Surrogate-model predictions

With surrogate r2SCAN, we obtain for In_int in the +1 charge state in 3C-SiC a migration barrier of 2.43 eV.
With surrogate HSE06, we obtain for F in place of one O atom paired with Te at an O site in monoclinic HfO2 (P21/c) (remark: shallow levels aren't counted) a transition level above valence band (+1/-1) of 5.06 eV.
Calculations on the H_i defect immediately neighbouring substitutional W on the Al site in α-Al2O3 with ML-estimated HSE06 yield a binding energy (positive if they attract) (between neutral defects) of 2.56 eV.
With ML-estimated HSE06, we obtain for the Al_Si-Mn_i pair in diamond cubic Si (remark: shallow levels aren't counted) a CBM-referenced depth of ε(+1/0) of 0.26 eV.
Calculations on a single Sc atom replacing Si next to the F_O substitutional defect in α-quartz SiO2 with ML-predicted HSE06 (remark: shallow levels aren't counted) yield a depth of the 0/-2 level below the CBM of 1.22 eV.
With surrogate HSE06, we obtain for a single Sn atom replacing Zr paired with one In atom in place of a host Zr atom at nearest-neighbour distance in m-ZrO2 an energy gain upon In_Zr(-1) + Sn_Zr(0) → In_Zr–Sn_Zr(-1) of 0.09 eV.